Approximate values from a learned model (not simulated directly):

compound  space group  case  functional  result
HfAu4O8(71-1) slab  C2/m  from the bulk band edges  ML-r2SCAN  ionization energy 6.93 eV
SnYCs2Se4  P-1  -  ML-r2SCAN+rVV10  E_f -1.46 eV per atom